Estimates, from a fitted model

ML-estimated relative permittivity:
Bi3H2LaO12Sr5: 21.6
Na<sub>2</sub>Cu<sub>3</sub>Pb<sub>4</sub>S<sub>12</sub>: 22.0
ZrCdO<sub>3</sub>: 19.8
Zn<sub>3</sub>NdPO<sub>7</sub>: 11.8
Cu<sub>1.94</sub>Co<sub>1.06</sub>O<sub>4</sub> (Fd-3m, no. 227): 12.6
SrYbGaO<sub>4</sub>: 16.5
KNdNb<sub>2</sub>O<sub>7</sub>: 52
NaHoSe<sub>2</sub>O<sub>6</sub>: 9.0
KZnNbS<sub>4</sub>: 9.7
Ba2TbNbHo0.0074Er0.0106O6.04: 41.0
LiNdMnH2O2: 16.9
ErTiNbO<sub>6</sub>: 25.5
EuCuOSe0.9S0.1: 16.6
Y<sub>2</sub>HoIO<sub>4</sub> (P4/mmm, no. 123): 13.3
Si<sub>3</sub>Bi<sub>2</sub>Se<sub>9</sub> (P6<sub>3</sub>/m, no. 176): 16.1
NaSbC: 9.9